Surrogate-model predictions

With ML-predicted r²SCAN+rVV10, we obtain for Zr(0001) on Ta2O5(100) (B-type pentoxide structure) (remark: this method failed a lab check: a work of adhesion's change between two substrates) a work of separation of 3.08 J m⁻².
Calculations on face-centered cubic Rh(110) with a cubic AuZn(110) overlayer with ML-predicted r²SCAN+rVV10 yield a work of separation of 3.87 J m⁻².
With ML-predicted r²SCAN+rVV10, we obtain for cubic Li2S(110) with a cubic MgAl2O4(110) overlayer a work of separation of 1.28 J m⁻².
Calculations on tetragonal CdSnP2(110) with a tetragonal TaP(001) overlayer with ML-predicted r²SCAN+rVV10 (remark: this method failed a lab check: work of separation) yield a work of separation of 3.26 J m⁻².
With ML-predicted r²SCAN+rVV10, we obtain for cubic ZrC(100) with a rhombohedral HgIn(01-12) overlayer a work of separation of 1.43 J m⁻².
With ML-predicted r²SCAN+rVV10, we obtain for inverse perovskite K3AuO(110) with a wolframite-type InNbO4(110) overlayer a work of separation of 0.91 J m⁻².
With ML-predicted r²SCAN+rVV10, we obtain for cubic YZn(111) with a B2 SmRh(110) overlayer a work of separation of 2.62 J m⁻².
With ML-predicted r²SCAN+rVV10, we obtain for I4/m Nb5Te4(110) on Cmcm ScGe(001) a work of separation of 1.1 J m⁻².